Predictions of a model fitted to DFT for real and hypothetical materials (not calculations)

When Hf2CuNi4Pt3 (space group C2/c) is calculated with ML-r²SCAN, the interband ε2 (0.75 eV) is 53. When Y5GaS4 (space group I4/m) is calculated with ML-r²SCAN, the interband ε2 (0.75 eV) is 14.8. When BiZn6W5 (space group Immm) is calculated with ML-r²SCAN, the interband ε2 (0.75 eV) is 44.2. When Mg2Rh3Sb (space group P-3m1) is calculated with ML-r²SCAN, the interband ε2 (0.75 eV) is 28.1. We ran ML-r²SCAN on Sc3Ta10Al2Ga3O2 (space group Pm) and found that its interband ε2 (0.75 eV) is 42.1. We ran ML-r²SCAN on LaZn2AlIn (space group P4/nmm) and found that its interband ε2 (0.75 eV) is 31.4. When Sr2PdIr (space group Pmc2_1) is calculated with ML-r²SCAN, the interband ε2 (0.75 eV) is 14.2. When ZrNbGa4 (space group Pmc2_1) is calculated with ML-r²SCAN, the interband ε2 (0.75 eV) is 36.6. We ran ML-r²SCAN on Ag3Rh2Ir (space group P4/mmm) and found that its interband ε2 (0.75 eV) is 78. We ran ML-r²SCAN on Sc4Pt2Pd (space group R-3m) and found that its interband ε2 (0.75 eV) is 42.0. When MgTi2Ni2Ir4Pt8 (space group C2/m) is calculated with ML-r²SCAN, the interband ε2 (0.75 eV) is 76. When HfAgAu4 (space group C2/m) is calculated with ML-r²SCAN, the interband ε2 (0.75 eV) is 26.2.